formula & space group & method & bulk modulus [GPa] \\
\hline
TiVAl & Amm2 & ML-r²SCAN & 122 \\